Calculated results with some random noise added

[approximate hybrid DFT (HSE06)] Ge, Bi_Ge–O_i pair (remark: the host may rearrange around Bi_Ge–O_i(-1)): pairing energy for Bi_Ge• + O_i× + 2 e⁻ ⇌ (Bi_Ge–O_i)′ (energy cost of separating the pair) = 0.22 eV
[approximate hybrid DFT (HSE06)] baddeleyite (ZrO2), Ca_Zr–Mg_Zr pair (remark: the host may rearrange around Ca_Zr–Mg_Zr(-2)): pairing energy for Ca_Zr′′ + Mg_Zr× ⇌ (Ca_Zr–Mg_Zr)′′ (energy cost of separating the pair) = 0.75 eV
[approximate hybrid DFT (HSE06)] h-BN in P63/mmc, Be on B's site next to O on N's site: pairing energy for EF = Ev + Eg/2 (energy cost of separating the pair) = 2.38 eV
[approximate hybrid DFT (HSE06)] α-quartz SiO2 in P3221, #154, B_Si–Na_i pair: pairing energy for B_Si′ + Na_i• ⇌ (B_Si–Na_i)× (energy cost of separating the pair) = 1.19 eV
[approximate hybrid DFT (HSE06)] monoclinic HfO2 in P21/c, #14, W_Hf–Y_Hf pair: pairing energy for W_Hf× + Y_Hf′ ⇌ (W_Hf–Y_Hf)′ (energy cost of separating the pair) = 0.02 eV
[approximate hybrid DFT (HSE06)] ZnSe, Cl_Se–V_Se pair (remark: the host may rearrange around Cl_Se–v_Se(+1)): pairing energy for Cl_Se• + V_Se× ⇌ (Cl_Se–V_Se)• (energy cost of separating the pair) = 0.52 eV
[approximate hybrid DFT (HSE06)] 4H-SiC in P63mc, #186, O_C–Si_C pair: pairing energy for O_C× + Si_C× ⇌ (O_C–Si_C)× (energy cost of separating the pair) = 1.17 eV
[approximate hybrid DFT (HSE06)] rhombohedral LaAlO3, Ca_La–Sr_La pair: pairing energy for Ca_La• + Sr_La× ⇌ (Ca_La–Sr_La)• (energy cost of separating the pair) = 0.18 eV